Surrogate-model predictions

ML-predicted r2SCAN+rVV10 run on Pnma MoGe2(001) on P213 RuSi(100) (remark: this method failed a lab check: work of separation) finished: work of separation per unit area = 3.6 J/m^2